Machine-learning estimates for known or invented materials (not first-principles results).

HfN (100)/ML ZrS2 contact by ML-r2SCAN+rVV10 -> unrelaxed work of separation 2.18 J/m²
Zn (10-10)/ML α-In2Se3 (tetrahedral In down) contact by ML-r2SCAN+rVV10 with HSE06 band edges (remark: this method failed a lab check) -> electron barrier 0.24 eV
B8Te9S3 in P-6c2, no. 188 by ML-HSE06+D3 -> formation energy 0.01 eV per atom
Fe(110) on Ta2O5(100) (B-type pentoxide structure) by ML-r2SCAN+rVV10 with HSE06 band edges -> electron barrier 1.04 eV